Surrogate-model predictions for known or invented materials (not first-principles results):

ML-DD-RSH-CAM with spin-orbit coupling gives K6H5Cl in C2/m, no. 12 an estimated band gap of 6.76 eV. ML-HSE06 gives Al2Cu21Ag7Sb2 in P-62m an estimated band gap of 0.00 eV. ML-HSE06 gives YAgBi2S5 in Cmc21 an estimated band gap of 1.72 eV. ML-HSE06 predicts that CuAlF6 in P-31c, no. 163 has an estimated band gap of 4.02 eV. ML-G0W0 with spin-orbit coupling predicts that In6S11Se4 in Cm, no. 8 has an estimated band gap of 1.90 eV. ML-HSE06 predicts that KNbAl2O6 in Pmn21, no. 31 has an estimated band gap of 5.15 eV. ML-HSE06 gives Sr5Ga6O14 in Cmc21, no. 36 an estimated band gap of 4.67 eV. ML-HSE06 predicts that C5H11IN2OS in P-1 has an estimated band gap of 4.39 eV. ML-HSE06 gives NaIn2GaF6 in P-1, no. 2 an estimated band gap of 3.11 eV. ML-HSE06 predicts that CsAgPSe3 in P21/c, no. 14 has an estimated band gap of 2.53 eV. ML-HSE06 predicts that CsLiAlF5 in C2/c, no. 15 has an estimated band gap of 9.42 eV. ML-HSE06 gives YZr2VO8 in I-42m, no. 121 an estimated band gap of 4.10 eV.